Estimated by a model fitted to DFT

According to surrogate r2SCAN+rVV10, Al3Sc(111) on V-ended V3Si(111) (A15 structure) (remark: this method has passed no lab check, and failed one on pairs that react) has a work of separation of 3.2 J/m².

According to surrogate r2SCAN+rVV10, NbN (10-10) [P-6m2] on a ThO2 (110) [Fm-3m] substrate (remark: this method failed a lab check: work of separation) has a work of separation of 0.92 J/m².

At the surrogate r2SCAN+rVV10 level, Ru (0001) [P63/mmc] on a LiPb (11-20) [R-3m] substrate shows a work of separation of 2.54 J/m².

At the surrogate r2SCAN+rVV10 level, Co (0001) [P63/mmc] on a ScSb (100) [Fm-3m] substrate shows a work of separation of 2.31 J/m².